Estimated by a model fitted to DFT

ML-r2SCAN+rVV10 predicts that P63/mmc Nb2GaC(10-10) on F-43m LuNiSb(110) (remark: this method failed a lab check: work of separation) has a work per unit area to separate the interface into two free surfaces of 1.98 J/m².
ML-r2SCAN+rVV10 predicts that tetragonal Cr₅B₃(112)/rhombohedral Ba₂NF(101̄4) (remark: this method failed a lab check: work of separation) has a work per unit area to separate the interface into two free surfaces of 2.2 J/m².
ML-r2SCAN+rVV10 gives A15 Nb₃Au(110)/cubic InP(110) (remark: this method failed a lab check: work of separation) a work per unit area to separate the interface into two free surfaces of 3.22 J/m².
ML-r2SCAN+rVV10 predicts that cubic BeS(110)/polar orthorhombic ZrO₂(100) has a work per unit area to separate the interface into two free surfaces of 0.92 J/m².
ML-r2SCAN+rVV10 predicts that I4/mmm Mn2Au(001) on Fm-3m CaF2(110) (remark: this method failed a lab check: work of separation) has a work per unit area to separate the interface into two free surfaces of 0.77 J/m².
ML-r2SCAN+rVV10 predicts that cubic LuMg(110)/bct In(001) has a work per unit area to separate the interface into two free surfaces of 1.96 J/m².
ML-r2SCAN+rVV10 predicts that hexagonal PtSb(101̄0)/orthorhombic Ag₂SO₄(011) (remark: this method failed a lab check: work of separation) has a work per unit area to separate the interface into two free surfaces of 0.97 J/m².
ML-r2SCAN+rVV10 predicts that P-6m2 MoC(11-20) on Pmc21 ScAlN2(110) [wurtzite (10-10)] (remark: this method failed a lab check: work of separation) has a work per unit area to separate the interface into two free surfaces of 3.53 J/m².
ML-r2SCAN+rVV10 predicts that orthorhombic Ba₃P₄(110)/cubic Ge(100) has a work per unit area to separate the interface into two free surfaces of 1.18 J/m².
ML-r2SCAN+rVV10 predicts that delafossite PtCoO₂(0001)/tetragonal TlSe(100) (remark: this method failed a lab check: work of separation) has a work per unit area to separate the interface into two free surfaces of 2.6 J/m².
ML-r2SCAN+rVV10 predicts that orthorhombic TiSi(001)/hexagonal Cd(101̄1) has a work per unit area to separate the interface into two free surfaces of 1.83 J/m².
ML-r2SCAN+rVV10 gives cubic TmAu(110)/orthorhombic Ti₉Se₂(100) a work per unit area to separate the interface into two free surfaces of 2.8 J/m².